Er [P63/mmc] | ML-DFT (r2SCAN) | density of states at the Fermi level: 0.89 per eV per atom
monoclinic AgSbSe₃ [C2/m] | ML-DFT (r2SCAN) | density of states at the Fermi level: 0.298 per eV per atom